Surrogate-model predictions

Q: What does ML-predicted HSE06 hybrid DFT give for Nb on Cd's site next to Zr on Cd's site in zinc-blende CdTe in F-43m?
A: The complex binding energy (positive = bound) for n-type limit, EF = Ec is 0.08 eV.

Q: What does surrogate HSE06 hybrid DFT give for a pair made of Co in an interstitial position and substitutional C on the O site (Co_i–C_O) in monoclinic HfO2 in P2_1/c, #14?
A: The complex binding energy (positive = bound) for C_O⁴⁺ + Co_i²⁺ ⇌ (C_O–Co_i)⁶⁺ is -1.18 eV.

Q: What does ML-HSE06 hybrid DFT give for a pair made of Cr in an interstitial position and substitutional Br on the O site (Cr_i–Br_O) in alpha-quartz SiO2 in P3_221, #154?
A: The complex binding energy (positive = bound) for neutral pair from neutral constituents is 1.35 eV.

Task: estimate the ML-HSE06 hybrid DFT result for a pair made of substitutional N on the O site and substitutional Mn on the Sc site (NO–MnSc) in cubic Sc2O3.
Answer: complex binding energy (positive = bound) for Mn_Sc⁺ + N_O²⁺ ⇌ (Mn_Sc–N_O)³⁺ 1.17 eV

Task: estimate the ML-HSE06 hybrid DFT result for C on N's site next to K on Si's site in Si2N2O in Cmc21.
Answer: complex binding energy (positive = bound) for C_N⁻ + K_Si²⁻ ⇌ (C_N–K_Si)³⁻ -0.43 eV

Task: estimate the ML-HSE06 hybrid DFT result for a pair made of Fe in an interstitial position and substitutional F on the O site (Fe_i–F_O) in rutile GeO2.
Answer: complex binding energy (positive = bound) for F_O⁺ + Fe_i³⁺ ⇌ (F_O–Fe_i)⁴⁺ -1.14 eV

Task: estimate the ML-estimated HSE06 hybrid DFT result for a pair made of a missing C atom and substitutional Ag on the Si site (VC–AgSi) in 4H-SiC in P6_3mc, #186.
Answer: complex binding energy (positive = bound) for neutral pair from neutral constituents 5.28 eV

Task: estimate the ML-predicted HSE06 hybrid DFT result for a pair made of substitutional Ni on the Ti site and substitutional N on the O site (NiTi–NO) in rutile (TiO2).
Answer: complex binding energy (positive = bound) for N_O⁷⁺ + Ni_Ti⁰ ⇌ (N_O–Ni_Ti)⁷⁺ 0.61 eV

Task: estimate the ML-estimated HSE06 hybrid DFT result for a pair made of Be in an interstitial position and substitutional S on the P site (Be_i–S_P) in zinc blende InP in F-43m, #216.
Answer: complex binding energy (positive = bound) for n-type limit, EF = Ec 0.22 eV

Task: estimate the estimated HSE06 hybrid DFT result for a pair made of substitutional Sn on the Zr site and substitutional B on the Zr site (SnZr–BZr) in zircon-type ZrSiO4.
Answer: complex binding energy (positive = bound) for neutral pair from neutral constituents 0.18 eV

Task: estimate the ML-HSE06 hybrid DFT result for Te on O's site next to Zn on Al's site in α-Al2O3 in R-3c.
Answer: complex binding energy (positive = bound) for Te_O²⁺ + Zn_Al⁰ ⇌ (Te_O–Zn_Al)²⁺ 2.11 eV

Q: What does ML-estimated HSE06 hybrid DFT give for a pair made of a Ge self-interstitial and As at a substitutional site (Ge_i–As_Ge) in diamond-cubic Ge in Fd-3m, #227?
A: The complex binding energy (positive = bound) for As_Ge⁺ + Ge_i⁰ + e⁻ ⇌ (As_Ge–Ge_i)⁰ is 0.52 eV.

Task: estimate the estimated HSE06 hybrid DFT result for a pair made of P at a substitutional site and Na at a substitutional site (PC–NaC) in cubic diamond (C).
Answer: complex binding energy (positive = bound) for Na_C⁺ + P_C⁺ ⇌ (Na_C–P_C)²⁺ 0.11 eV

Task: estimate the ML-estimated HSE06 hybrid DFT result for In on La's site next to Ti on Al's site in rhombohedral LaAlO3 in R-3c.
Answer: complex binding energy (positive = bound) for In_La⁰ + Ti_Al⁰ + e⁻ ⇌ (In_La–Ti_Al)⁻ 0.17 eV

Task: estimate the ML-estimated HSE06 hybrid DFT result for Sn on Ga's site next to Sr on Ga's site in InGaZnO4 in P2/m (an ordered alloy).
Answer: complex binding energy (positive = bound) for Sn_Ga⁺ + Sr_Ga⁰ ⇌ (Sn_Ga–Sr_Ga)⁺ 0.12 eV

Task: estimate the surrogate HSE06 hybrid DFT result for a pair made of substitutional Sn on the In site and substitutional Ge on the In site (SnIn–GeIn) in CuAu-I ordered In0.5Ga0.5As (alloy with ordered site occupancy).
Answer: complex binding energy (positive = bound) for Ge_In⁺ + Sn_In⁺ ⇌ (Ge_In–Sn_In)²⁺ -0.3 eV